Estimated by a model fitted to DFT

Crystal  Case  Method  Remark  Transition level above valence band (+2/+1) [eV]
beta-Ga₂O₃  Ge_Ga–W_Ga  ML-estimated DFT-HSE06  shallow levels aren't counted  3.22